# Output of a DFT surrogate for materials that may not exist

Task: estimate the ML-PBEsol result for FeNi$_{5}$Si (#123).
Answer: estimated band gap 0.00 eV

Q: What does ML-r2SCAN with hybrid band edges give for the a-NdO$_{0.91}$N$_{0.39}$–GaAs interface (remark: a learned potential made the glass; this method failed a lab check; 4f levels left out)?
A: The electron barrier is 0.87 eV.